Neither calculated nor measured, every value below is a machine-learned model's estimate of what the named method would find. Some random noise has been added.

The ML-estimated hybrid DFT (HSE06) result for the binding energy (neutral defects, energy cost of separating the pair) of Ni at an interstitial site complexed with Pt at an interstitial site in Ge is 1.06 eV.
[ML-estimated DFT (r2SCAN)] The dopant segregation energy (positive if the dopant prefers the semiconductor interior to every interface site) for N on a host lattice site located at the SiGe(100)/ruthenium (hcp) boundary (remark: an idealized interface) is -1.7 eV.
For a W-for-Ga substitution complexed with an In vacancy defect (WGa–VIn) in CuAu-I ordered InGaAs2 (modeled as an ordered alloy), we find the ML-estimated hybrid DFT (HSE06) binding energy (positive if they attract) (between neutral defects) to be -0.06 eV.
The value we adopt for the ML-estimated DFT (r2SCAN) segregation energy (negative when the best interface site is more stable than a site inside the semiconductor) of an extra Ti atom between lattice sites at the interface of lead on silicon(100) (remark: an idealized interface) is about -0.9 eV.
Note that the ML-estimated DFT (r2SCAN) interface segregation energy for a single Al atom replacing Si at an interface site in the iridium/SiGe(110) stack (remark: an idealized interface) is -1.1 eV.
For a layer of AgMg(110) on a substrate of Si-terminated titanium silicon carbide (0001) with 6.7 B atoms per square nanometre sandwiched between them (remark: this method has passed no lab check, and failed one on pairs that react), the relaxed work of separation (impurity left on the energetically preferred surface) at the ML-estimated r²SCAN+rVV10 level of theory is about 1.8 J/m^2.
We consider the Ge(Si)-S(Si) associate in diamond cubic Si (Fd-3m, no. 227), for which the ML-estimated hybrid DFT (HSE06) binding energy of the complex for neutral pair from neutral constituents (isolated defects minus complex) is 0.5 eV.
As for the LaCu₂ (relaxed from COD 1524225)/SiGe(100) interface with substitutional C (remark: an idealized interface), the dopant segregation energy (positive if the dopant prefers the semiconductor interior to every interface site) with ML-estimated DFT (r2SCAN) comes out at -1.7 eV.
Entry for the Co–Al complex (Coᵢ–Alᵢ) in zinc-blende Si₀.₅Ge₀.₅ (No. 216, alloy with ordered site occupancy): ML-estimated hybrid DFT (HSE06) E_bind for neutral defects (energy cost of separating the pair) = 1.2 eV.
[ML-estimated hybrid DFT (HSE06)] The binding energy (> 0 is attractive) for neutral defects for Be on Zr's site next to interstitial Ta in monoclinic ZrO2 (P21/c) is 8.4 eV.
The complex binding energy (neutral pair from neutral constituents, energy released on pairing) that ML-estimated hybrid DFT (HSE06) assigns to a vacancy of O next to Zr on Ce's site in ceria (CeO2) (Fm-3m) is about 0.86 eV.
Within ML-estimated r²SCAN+rVV10, the separation energy per unit area (after relaxation, impurity kept on the side that minimizes the energy) for bismuth(0001) bonded to titanium monosilicide (210) with 4.8 Mg atoms per square nanometre in between (remark: this method has passed no lab check, and failed one on pairs that react) comes to 1.27 J/m^2.
For the complex binding energy (neutral pair from neutral constituents, > 0 is attractive) for Va_Ga–C_Ga in GaSb-I, the ML-estimated hybrid DFT (HSE06) value is 0.6 eV.
